# Estimates from a network trained on simulations for materials that may not exist

According to ML-r2SCAN, Bi3ScO6 [Cmc21] has a largest squared electromechanical coupling coefficient for thickness vibration of 6.07 %.

At the ML-r2SCAN level, CsY$_4$TlO$_8$ [No. 189] shows a largest squared electromechanical coupling coefficient for thickness vibration of 0.06 %.

At the ML-r2SCAN+rVV10 and r2SCAN level, Ag$_2$Al$_2$SSe$_3$ [No. 5] shows a largest squared electromechanical coupling coefficient for thickness vibration of 1.34 %.

According to ML-r2SCAN, TiAl$_2$GaCu$_4$Te$_4$S$_4$ [No. 1] has a largest squared electromechanical coupling coefficient for thickness vibration of 0.16 %.